# ML estimates for known or invented materials

## Nb2O5 (Cmmm, orthorhombic)
ML-r2SCAN+rVV10 results
shear modulus μ: 54 GPa

## Hf10N12TiZr (R3m, rhombohedral)
ML-r2SCAN results
estimated Eg: 0.00 eV